Estimates from a network trained on simulations for possibly hypothetical materials:

According to ML-HSE06, a Cr-on-Al substitution (Cr(Al)) in rhombohedral Al2 O3 in R-3c, #167 (remark: further charges may be stable) has a (+1/0) level relative to the valence band maximum of 1.41 eV.
At the ML-HSE06 level, cubic Mg3 O4 Sr1 in Pm-3m, #221 shows a predicted E_gap of 4.13 eV.
At the ML-r2SCAN+rVV10 level, the neutral Te vacancy (V(Te)) in tetragonal Be1 Cd2 Hg1 Te4 in I-42m, #121 (in the tellurium-rich limit) shows an E_form of 2.00 eV.
According to ML-r²SCAN, melt-quenched amorphous Ti0.48Ge0.46Hf0.06O2 (remark: a learned potential made the glass) has a static k value of 13.7.
At the ML-r²SCAN level, the copper–titanium anti-site defect pair in cubic C4 Cu3 Ti1 in Pm-3m, #221 (charge: 0) shows a site-exchange energy for two neighboring atoms of 0.81 eV.
At the ML-r2SCAN+rVV10 with HSE06 band edges level, an orthorhombic KNbO3 (100)/cubic CuI (100) junction, fit 2 shows a valence-band edge of KNbO3 above that of CuI of -2.51 eV.
At the ML-r²SCAN level, monoclinic Be3 Cd4 S8 Zn1 in C2, #5 shows an optical dielectric constant of 5.37.
At the ML-r²SCAN level, melt-quenched amorphous Y0.55Ti0.2Nb0.19Hf0.06O1.82 (remark: a learned potential made the glass) shows a static k value of 22.0.
According to ML-r2SCAN with hybrid band edges, a 4H-SiC channel with a Ga0.6Si0.4O1.24N0.31 dielectric (remark: a learned potential made the glass; this method failed a lab check) has a ΔEc (Ga0.6Si0.4O1.24N0.31 minus 4H-SiC) of 0.09 eV.
According to ML-r²SCAN, monoclinic C2 Ru2 Sr1 in Cm, #8 has a predicted E_gap of 0.00 eV.
At the ML-r²SCAN level, monoclinic Cl4 Li1 Sc1 in P2_1/c, #14 shows an E_form of -2.33 eV per atom.
At the ML-r²SCAN level, the (110) surface of tetragonal Ga2 Ge1 Re1 in P4_2/mnm, #136 (from the bulk band edges) shows a valence band maximum below the vacuum level of 4.50 eV.
According to ML-r²SCAN, hexagonal Ir1 Sb1 W1 in P6_3/mmc, #194 has an E_form of 0.22 eV per atom.
According to ML-r²SCAN, tetragonal Bi4 Ce1 Os2 Rh4 Ti2 in P-4m2, #115 has an unscreened plasma frequency of 1.94 eV.
At the ML-r²SCAN level, BeGa3 on top of HfO2 (remark: a learned potential made the glass; this method failed a lab check) shows an effective workfunction Φ_eff of 3.73 eV.
At the ML-r2SCAN+rVV10 with HSE06 band edges level, a S-on-H antisite (S(H)) in monoclinic C48H26S2 in C2, #5 (remark: further charges may be stable) shows a (+1/0) level relative to the valence band maximum of 1.02 eV.
According to ML-r²SCAN, orthorhombic Ba1 Pb2 S6 Sr1 in Pmn2_1, #31 has an E_form of -1.18 eV per atom.
According to ML-r2SCAN+rVV10 on a learned potential's paths, Mg vacancy hopping in trigonal Cd1 Mg2 Sb2 in P3m1, #156 (ion charge: 3, path: the easiest) has a migration energy of 0.68 eV.
At the ML-r2SCAN+rVV10 level, monoclinic In2 P2 Rb4 S2 Se1 in Cm, #8 shows a predicted E_gap of 1.57 eV.
According to ML-DD-RSH-CAM with spin-orbit coupling, orthorhombic Cd1 Gd2 O4 in Pnma, #62 has a predicted E_gap of 4.87 eV.
At the ML-r²SCAN level, the (100) surface of LaV3O9 in P21/m shows a valence band maximum below the vacuum level of 8.23 eV.
At the ML-r²SCAN level, the (101) surface of monoclinic Ba1 Ga1 O3 in C2, #5 shows a surface energy σ of 0.78 J/m2.
According to ML-r²SCAN, tetragonal Cu1 Mg1 Ru1 Si2 in I-4m2, #119 has a K0 of 140 GPa.
At the ML-HSE06 with spin–orbit coupling level, In0.25Ga0.75As0.75Sb0.25/In0.75Al0.25As0.8125P0.1875 on In0.49Ga0.51As(001) (remark: this method failed a lab check) shows a conduction-band edge of In0.75Al0.25As0.8125P0.1875 above that of In0.25Ga0.75As0.75Sb0.25 of 0.08 eV.